Calculated results with some random noise added

crystal & space group & system & functional & remark & result \\
\hline
BN & F-43m & Ar migration by the interstitial mechanism, zinc-blende, charge 0 & approximate HSE06 & - & migration barrier (in all three dimensions) 1.27 eV \\
Si2N2O & Cmc21 & vacancy of O next to a vacancy of Si & approximate HSE06 & v_O–v_Si(-4) may not be converged; v_Si(-4) may not be converged; v_Si can rearrange into a lower defect & binding energy (positive if they attract) (v_O(0) + v_Si(-4) → v_O–v_Si(-4)) 1.34 eV \\
α-quartz GeO2 & - & interstitial Ti diffusion, net charge +4 & approximate HSE06 & - & migration barrier (along [0 0 1]) 1.06 eV \\
beta-Si3N4 & P63/m, #176 & B-O pair (B_{Si}–O_{N}) & approximate HSE06 & - & binding energy (positive if they attract) (Fermi level at mid-gap) 1.64 eV \\